formula & space group & case & method & remark & result \\
\hline
Ga7AlAs8 & F-43m & Si on Ga's site, in the growth that favours it most & ML-r2SCAN with HSE06 band edges & further charges may be stable & formation energy with Fermi level in mid gap 0.3 eV \\
Y$_{20}$Sn$_{3}$B$_{2}$Pt$_{10}$ & Immm & - & ML-DFT (r2SCAN) & - & estimated band gap 0.0 eV \\
amorphous Sc$_{2}$Ti$_{2}$O$_{7}$–Ge interface & - & - & ML-r2SCAN with hybrid band edges, after melting in r2SCAN & this method failed a lab check & electron barrier 1.6 eV \\
graphite/GaS monolayer junction & - & - & ML-r2SCAN+rVV10 with HSE06 band edges & this method failed a lab check & electron barrier 1.0 eV \\
Bi$_{2}$Ca$_{3}$Te$_{6}$ & R$\bar{3}$m & - & ML-r2SCAN+rVV10 & - & shear modulus 21 GPa \\
MgBeO2 & I-42d & (103) surface & ML-r2SCAN+rVV10 & - & ionization energy 6.0 eV \\
Fm-3m KCl(100) on P-3m1 CaZn2P2(0001), fit 2 & - & - & ML-r2SCAN+rVV10 with HSE06 band edges & - & valence offset (film less substrate) -3.7 eV \\
tetragonal MnF$_{2}$(110)/orthorhombic Ba$_{2}$ZnAs$_{2}$(010) & - & - & ML-r2SCAN+rVV10 with HSE06 band edges & - & valence offset (film less substrate) -3.0 eV \\
amorphous Al$_{2}$O$_{3}$ with a Sc metal gate & - & - & ML-DFT (r2SCAN) & a learned potential made the glass & unrelaxed work of separation 4.6 J/m² \\
Sc$_{3}$CoC$_{4}$/ZnS(001) stack & - & - & ML-r2SCAN with HSE06 band edges & this method failed a lab check & electron barrier 0.8 eV \\
AlScTe$_{3}$ & P2$_{1}$/c & - & ML-r2SCAN+rVV10 & - & hole mass 0.6 m_e \\
Ti$_{7}$Ca$_{4}$Ge$_{6}$ & Im$\bar{3}$m & - & ML-DFT (r2SCAN) & - & bulk modulus 76 GPa \\
Pnma Ca2GeO4(100) on P4/mmm NbRu(111), fit 2 & - & - & ML-r2SCAN+rVV10 & this method failed a lab check & work of separation 2.1 J/m² \\
tetragonal LaCuOSe(100) with a rhombohedral As(0001) overlayer & - & - & ML-r2SCAN+rVV10 with HSE06 band edges & this method failed a lab check & electron barrier 2.0 eV \\
NiAl(110)/Ga$_{2}$O$_{3}$(100) (β-gallia type) interface & - & - & ML-r2SCAN+rVV10 & this method failed a lab check & work of separation 0.9 J/m² \\
GdTl$_{3}$I$_{6}$ & P2$_{1}$/c & temperature: 300 & ML-DFT (r2SCAN) & - & mean lattice thermal conductivity with one isotope of each element at 300 K by the Boltzmann equation in r2SCAN 0.24 W/(m K) \\